These calculated values have been blurred a little, so none is exact

{"compound": "α-quartz SiO2", "system": "Hf_Si substitutional defect in the first coordination shell of interstitial O", "method": "approximate HSE06", "ε(-1/-2) measured down from the conduction band edge [eV]": 3.51}
{"compound": "c-Si", "system": "complex of substitutional sulfur on the silicon sublattice and a Ni_i interstitial", "method": "approximate HSE06", "remark": "S_Si–Ni_i(-1) has rearranged away from the named sites; S_Si–Ni_i(-2) has rearranged away from the named sites; at or just beyond a band edge in HSE06", "depth of the -1/-2 level below the CBM [eV]": -0.8}
{"compound": "α-Al2O3", "system": "substitutional Hf on the Al sublattice", "method": "approximate HSE06", "ε(+1/0) measured down from the conduction band edge [eV]": 1.45}